Surrogate-model predictions

C2/m Sr2Ru3O10(10-1) on Fm-3m Co2MnSi(110) was studied in ML-estimated r2SCAN+rVV10, where its interfacial work of separation equals 3.09 J/m^2.
Within ML-estimated r2SCAN+rVV10, a film of Hf3Te2(001) [I4/mmm] on Ni3S2(01-12) [R32] is found to have an interfacial work of separation of 1.03 J/m^2.
Within ML-estimated r2SCAN+rVV10, a film of Dy(0001) [P63/mmc] on Lu(10-11) [P63/mmc] is found to have an interfacial work of separation of 2.36 J/m^2.
C2/c Li3TaO4(001) on I41/amd ThCl4(001) was studied in ML-estimated r2SCAN+rVV10, where its interfacial work of separation equals 0.7 J/m^2.
Within ML-estimated r2SCAN+rVV10, a film of Hf3AlN(001) [Cmcm] on TiAl(110) [P4/mmm] is found to have an interfacial work of separation of 3.25 J/m^2.
a film of LaCd(111) [Pm-3m] on TiH2(101) [I4/mmm] was studied in ML-estimated r2SCAN+rVV10, where its interfacial work of separation equals 1.54 J/m^2.
Within ML-estimated r2SCAN+rVV10, a film of AuZn(111) [Pm-3m] on Ti2AlN(0001) [P63/mmc] is found to have an interfacial work of separation of 3.81 J/m^2.
Within ML-estimated r2SCAN+rVV10, a film of NdHg(110) [Pm-3m] on FeB(001) [Pnma] is found to have an interfacial work of separation of 2.65 J/m^2.
Fm-3m Au(111) on P-3m1 NiTe2(0001) was studied in ML-estimated r2SCAN+rVV10, where its interfacial work of separation equals 1.15 J/m^2.
a film of NbP(101) [I41md] on Cu(110) [Fm-3m] was studied in ML-estimated r2SCAN+rVV10, where its interfacial work of separation equals 3.13 J/m^2.
a film of Pd2B(110) [Pnnm] on TiH2(112) [I4/mmm] was studied in ML-estimated r2SCAN+rVV10, where its interfacial work of separation equals 2.41 J/m^2.
Within ML-estimated r2SCAN+rVV10, a film of TbHg(110) [Pm-3m] on TaN(10-11) [P-62m] is found to have an interfacial work of separation of 2.87 J/m^2.
Within ML-estimated r2SCAN+rVV10, a film of YRh2(110) [Fd-3m] on FeCo(110) [Pm-3m] is found to have an interfacial work of separation of 3.47 J/m^2.
R-3m Al4C3(0001) on R-3m Bi2Te3(0001) was studied in ML-estimated r2SCAN+rVV10, where its interfacial work of separation equals 0.38 J/m^2.
Within ML-estimated r2SCAN+rVV10, Ba(110) deposited on TaN-terminated Ta2N(11−21) (ε-Fe2N type) (remark: this method has passed no lab check, and failed one on pairs that react) is found to have an interfacial work of separation of 1.7 J/m^2.
I4/mcm W5Si3(110) on Pnma Fe3C(010) was studied in ML-estimated r2SCAN+rVV10, where its interfacial work of separation equals 4.95 J/m^2.
Within ML-estimated r2SCAN+rVV10, a film of Nb2Se(001) [C2/m] on TiSe(10-10) [P63/mmc] is found to have an interfacial work of separation of 0.96 J/m^2.
Within ML-estimated r2SCAN+rVV10, Cu(001) on Sr-ended SrZrO3(101) (orthorhombic perovskite structure) (remark: this method failed a lab check: a work of adhesion's change between two substrates) is found to have an interfacial work of separation of 0.98 J/m^2.
a film of Al(100) [Fm-3m] on TaRu(101) [P4/mmm] was studied in ML-estimated r2SCAN+rVV10, where its interfacial work of separation equals 3.53 J/m^2.
a film of AgCl(110) [Fm-3m] on CaF2(110) [Fm-3m] was studied in ML-estimated r2SCAN+rVV10, where its interfacial work of separation equals 0.73 J/m^2.
Within ML-estimated r2SCAN+rVV10, a film of CoSi2(110) [Fm-3m] on LiZn(110) [Fd-3m] is found to have an interfacial work of separation of 2.61 J/m^2.
Within ML-estimated r2SCAN+rVV10, P63/mmc Co(0001) on Fm-3m Al(100) is found to have an interfacial work of separation of 3.75 J/m^2.
Within ML-estimated r2SCAN+rVV10, a film of Pt2Si3(0001) [P63/mmc] on MgBr2(0001) [P-3m1] (remark: this method failed a lab check: work of separation) is found to have an interfacial work of separation of 0.43 J/m^2.
a film of NbGe2(10-10) [P6222] on As2S3(010) [P21/c] was studied in ML-estimated r2SCAN+rVV10 (remark: this method failed a lab check: work of separation), where its interfacial work of separation equals 1.33 J/m^2.
Within ML-estimated r2SCAN+rVV10, a film of ZrRu(110) [Pm-3m] on SrCaSi(100) [Pnma] (remark: this method failed a lab check: work of separation) is found to have an interfacial work of separation of 1.65 J/m^2.
Within ML-estimated r2SCAN+rVV10, a film of InTe(100) [Fm-3m] on Sb2Te2Se(0001) [R-3m] (remark: this method failed a lab check: work of separation) is found to have an interfacial work of separation of 0.28 J/m^2.
Within ML-estimated r2SCAN+rVV10, Pb(001) deposited on YAlO3(010) (orthorhombic perovskite type) (remark: this method failed a lab check: a work of adhesion's change between two substrates) is found to have an interfacial work of separation of 1.11 J/m^2.
a film of V(100) [Im-3m] on Sn(101) [I41/amd] was studied in ML-estimated r2SCAN+rVV10, where its interfacial work of separation equals 2.8 J/m^2.
Within ML-estimated r2SCAN+rVV10, a film of BaMoO3(100) [Pm-3m] on ErAs(100) [Fm-3m] is found to have an interfacial work of separation of 2.5 J/m^2.
Within ML-estimated r2SCAN+rVV10, a film of Cu(111) [Fm-3m] on LaNbO4(110) [C2/c] (remark: this method failed a lab check: work of separation) is found to have an interfacial work of separation of 0.8 J/m^2.
Pm-3m LaCd(111) on P63/mmc Ti3Al(0001) was studied in ML-estimated r2SCAN+rVV10, where its interfacial work of separation equals 2.45 J/m^2.
a film of TiSe2(0001) [P-3m1] on Nb3Ge(111) [Pm-3n] was studied in ML-estimated r2SCAN+rVV10, where its interfacial work of separation equals 2.33 J/m^2.